Output of a DFT surrogate for possibly hypothetical materials.

When EuGeF7 [P21] is calculated with ML-r2SCAN and HSE06, the static dielectric constant κ is 6.8.

When the (100) surface of GeMoSe5 [P21/c] is calculated with ML-r2SCAN+rVV10, the ionization potential is 5.48 eV.

We ran ML-r2SCAN+rVV10 on monoclinic CaCuSnTe3 [P2_1/m, #11] and found that its ΔEf is -0.67 eV atom⁻¹.

We ran ML-r²SCAN on the (010) surface of Sr3BaB8O16 [Pba2] and found that its surface energy σ is 0.72 J m-2.

When hexagonal Co5P3 [P6_3/mcm, #193] is calculated with ML-r²SCAN (remark: without LO-TO splitting), the ω_max(Γ) is 459 cm⁻¹.

We ran ML-r2SCAN+rVV10 with HSE06 band edges on Pmc21 ScAlN2(010) [wurtzite (10-10)] on I4/mmm Ba2ZnN2(001) and found that its VBM of ScAlN2 relative to Ba2ZnN2 is -0.91 eV.

We ran ML-r2SCAN+rVV10 on trigonal Ni2GeTe3 [P-3m1, #164] and found that its unscreened plasma frequency is 4.08 eV.

When a (103)-oriented surface of tetragonal CaLa6Cu4O14 [I4/mmm, #139] is calculated with an ML model of the study of adsorption in HSE06+D4 (starting from r2SCAN's structures), the energy of adsorption of sulfur from D4-corrected HSE06 is -0.78 eV.